Within ML-r2SCAN, Zr$_4$InS$_2$Bi (P$\bar{6}$m2) is found to have an imaginary part of the interband dielectric function at 0.75 eV of 43.
Y4CaRh3 (Pmmm) was studied in ML-r2SCAN, where its imaginary part of the interband dielectric function at 0.75 eV equals 42.
ZrSc$_2$Al$_6$ (P6/mmm) was studied in ML-r2SCAN, where its imaginary part of the interband dielectric function at 0.75 eV equals 24.
Sr$_3$Pt$_7$Te$_2$ (R$\bar{3}$m) was studied in ML-r2SCAN, where its imaginary part of the interband dielectric function at 0.75 eV equals 44.
LaZnPb (P6$_3$/mmc) was studied in ML-r2SCAN, where its imaginary part of the interband dielectric function at 0.75 eV equals 22.
Within ML-r2SCAN, MgZnSnRh (Cm) is found to have an imaginary part of the interband dielectric function at 0.75 eV of 29.
Mo$_2$Ge$_3$ (P$\bar{4}$c2) was studied in ML-r2SCAN, where its imaginary part of the interband dielectric function at 0.75 eV equals 19.
Within ML-r2SCAN, CrRuP (Pnma) is found to have an imaginary part of the interband dielectric function at 0.75 eV of 21.
Ti$_3$Ni$_2$Al$_3$ (P$\bar{6}$2m) was studied in ML-r2SCAN, where its imaginary part of the interband dielectric function at 0.75 eV equals 48.
PtSc$_4$O$_2$S (P2/m) was studied in ML-r2SCAN, where its imaginary part of the interband dielectric function at 0.75 eV equals 28.
Within ML-r2SCAN, Y$_2$Cu$_4$Ge$_3$Sn (P$\bar{4}$m2) is found to have an imaginary part of the interband dielectric function at 0.75 eV of 34.
Within ML-r²SCAN+rVV10, Ca$_3$La$_2$Ni$_7$ (P$\bar{3}$m1) is found to have an imaginary part of the interband dielectric function at 0.75 eV of 51.
YTi2Ga3Pd5Pt2 (Amm2) was studied in ML-r2SCAN, where its imaginary part of the interband dielectric function at 0.75 eV equals 37.
Within ML-r2SCAN, ScRhIn$_2$ (Cmcm) is found to have an imaginary part of the interband dielectric function at 0.75 eV of 32.
Within ML-r2SCAN, Ba$_2$Ni$_2$Ga (Immm) is found to have an imaginary part of the interband dielectric function at 0.75 eV of 31.
Within ML-r2SCAN, SCuAsP (Imm2) is found to have an imaginary part of the interband dielectric function at 0.75 eV of 8.